Machine-learning estimates (not first-principles results)

At the ML-HSE06+SOC level, the junction between Al0.5Ga0.5As and Zn0.25Cd0.1875Mg0.5625S (substrate: AlP(001)) (remark: this method failed a lab check) shows a barrier height for electrons going from Al0.5Ga0.5As to Zn0.25Cd0.1875Mg0.5625S of -0.14 eV. At the ML-HSE level, PbSnS2 (P21/c) shows an ε_inf of 10.9. According to ML-r2SCAN with HSE06 band edges, Hf2Cu deposited on H-terminated diamond(110) (remark: this method failed a lab check) has an n-type Schottky barrier of 4.86 eV. At the ML-r2SCAN+rVV10 with HSE06 band edges level, Pm-3m ZrRu(110) on Fm-3m KBr(100) (remark: this method failed a lab check) shows an n-type Schottky barrier of 0.99 eV. According to ML-r²SCAN, LaTa deposited on a-Al2O3 (remark: a learned potential made the glass; this method failed a lab check) has a gate electrode EWF of 3.38 eV. According to ML-r2SCAN+rVV10 with HSE06 band edges, TaSe2/1L PtSe2 (remark: this method failed a lab check) has an n-type Schottky barrier of 1.29 eV. According to ML-HSE, AgLu2IrO6(10-2) (P21/c) (from the bulk band edges) has an IP of 5.75 eV. According to ML-r²SCAN, Ag2CuSi4O10 (P-1) has a hole effective mass m_h* of 14.8 mₑ. According to ML-r²SCAN, Ta3InC2(10-11) (P63/mmc) has a surface energy γ of 2.14 J/m². At the ML-HSE06+SOC level, In0.5Al0.5As/Al0.25Ga0.75As0.75Sb0.25 on InP(110) (remark: this method failed a lab check) shows a barrier height for electrons going from In0.5Al0.5As to Al0.25Ga0.75As0.75Sb0.25 of -0.10 eV. According to ML-r²SCAN, Tm2MnNi3Ge3Ru3 (Pc) has an incompressibility of 162 GPa. At the ML-HSE06 with spin-orbit coupling where it matters, over all directions level, Sr3As2O6 (I4mm) (carriers: electrons) shows an average electron effective mass of 0.79 mₑ.